Compound  Symmetry  Method  Density [g/cm³]
tetragonal PdPb15S32  I4, No. 79  ML-HSE06  6.02